SrBi2Se4 (space group R-3m), (0001) face by ML-r2SCAN+rVV10 → ionisation energy 6.28 eV
R-3c AlF3(10-14) on P21/c SrBiO3(010) by ML-r2SCAN+rVV10 with HSE06 band edges → valence-band edge of AlF3 above that of SrBiO3 -4.88 eV
BaSrCaMgSe2S2 (space group P2_1/c) by ML-r2SCAN+rVV10 (remark: without LO-TO splitting) → maximum zone-center phonon frequency (no LO-TO splitting) 348 cm-1
monolayer PtSe2/Ag(111) by ML-r2SCAN+rVV10 with HSE06 band edges (remark: this method failed a lab check) → n-type barrier height 0.73 eV
MgB26 (space group P-4n2), (111) face by ML-DFT (r2SCAN) → ionisation energy 4.96 eV
In dissolved in Ta at 600 K by ML-DFT (r2SCAN) → free energy change per solute atom on segregation from the bulk to grain boundaries -0.36 eV
VNi3/InAlAs2(001) stack by ML-DFT (r2SCAN) → γ_int 0.91 J/m2
TiCo2Mn2Ru4Zn2Sb (space group I4/mmm), (116) face by ML-DFT (r2SCAN) → work function 4.43 eV
Li4NBr (space group R-3m) by ML-DFT (r2SCAN) (remark: without LO-TO splitting) → maximum zone-center phonon frequency (no LO-TO splitting) 620 cm-1
Sr7Zr(BO3)6 (space group R-3), Ga on Zr's site, in the growth that favours it most by ML-r2SCAN with HSE06 band edges (remark: further charges may be stable) → energy of defect formation with the Fermi level at the gap centre -0.82 eV
Sr2Zn2O2SeS (space group P3m1), germanium substitutional on selenium by ML-r2SCAN with HSE06 band edges (remark: further charges may be stable) → acceptor ionization energy (0/-) 1.91 eV
amorphous In0.6P0.4O1.16N0.5/4H-SiC insulator-semiconductor interface by ML-r2SCAN with hybrid band edges (remark: a learned potential made the glass; this method failed a lab check) → CBO (barrier for electrons) -0.87 eV
Y3SnB (space group P3_112), (0001) face by ML-DFT (r2SCAN) → surface energy per unit area 1.16 J/m2
YAg/InGaAs2(001) stack by ML-DFT (r2SCAN) → γ_int -1.52 J/m2
Nb2AlC on CdSe(000-1) by ML-r2SCAN with HSE06 band edges (remark: this method failed a lab check) → n-type barrier height 0.04 eV
KAlO2 (space group R-3m) by ML-r2SCANh → ε(0) 9.5